# Values estimated by a neural network for known or invented materials (not simulated directly)

We ran an ML model of a learned potential on amorphous As81Al19 oxide and found that its volumetric mass density is 3.34 g cm⁻³. We ran ML-DFT (PBEsol) on Mg<sub>4</sub>Nb<sub>2</sub>O<sub>9</sub> (No. 60) and found that its bulk modulus B<sub>0</sub> is 142 GPa. We ran ML-r2SCAN+rVV10 on FrRb<sub>2</sub>I<sub>3</sub> (No. 164) and found that its effective mass of holes is 2.98 mₑ. We ran ML-r2SCAN meta-GGA on ScTaP (No. 62) and found that its predicted VBM–CBM gap is 0.00 eV. We ran ML-r2SCAN meta-GGA on crystalline MoZrC<sub>2</sub> on Al<sub>2</sub>O<sub>3</sub>, with 2 O/nm² at the interface (remark: a learned potential made the glass; this method failed a lab check) and found that its effective gate work function φ<sub>m</sub>,eff is 3.82 eV. When amorphous N-Zr-Ni-B (24 at.% Zr, 23 at.% Ni and 11 at.% B, balance N) is calculated with ML-r2SCAN meta-GGA (remark: a learned potential made the glass), the volumetric mass density is 5.87 g cm⁻³. When promethium vacancy diffusion in PmVO<sub>4</sub> (No. 141) (ion charge: 3, path: the easiest) is calculated with ML-HSE06 on a learned potential's paths, the E<sub>m</sub> is 2.37 eV. When a dilute Rh solute in Mn (P63/mmc) is calculated with ML-r2SCAN meta-GGA, the heat of solution with respect to the pure elemental solute is -0.94 eV. We ran ML-r2SCAN+rVV10 with HSE06 band edges on the Ru(10-11)–single-layer PtSe<sub>2</sub> interface (remark: this method failed a lab check) and found that its electron Schottky barrier is 1.23 eV. When Cr2S2IBr (Pm) is calculated with ML-r2SCAN+rVV10, the ΔE<sub>f</sub> is -0.96 eV per atom. We ran ML-r2SCAN+rVV10 with HSE06 band edges on Pnnm PtO2(100) on F-43m CuCl(100) and found that its valence band lineup (PtO<sub>2</sub> measured from CuCl) is -0.30 eV. When TlCr(SeO<sub>4</sub>)<sub>2</sub> (No. 12) is calculated with ML-r2SCAN+U, the bulk modulus B<sub>0</sub> is 37.1 GPa. We ran ML-r2SCAN, quasi-harmonic to first order on La<sub>6</sub>Mg<sub>23</sub>Tl (No. 225) and found that its average linear CTE at 300 K (r2SCAN) is 16.0 ppm/°C. When Be<sub>2</sub>MnF<sub>6</sub> (No. 15) is calculated with ML-r2SCAN+U (remark: without LO-TO splitting), the highest-frequency Γ mode without LO–TO splitting is 894 cm^-1. When the (001) Ba<sub>2</sub>LaPt surface (No. 129) is calculated with ML-r2SCAN+rVV10, the E<sub>vac</sub> − E<sub>F</sub> is 2.52 eV. When the (010) CaPrAgSeS<sub>2</sub> surface (No. 44) is calculated with ML-r2SCAN meta-GGA, the γ<sub>surf</sub> is 0.52 J m-2.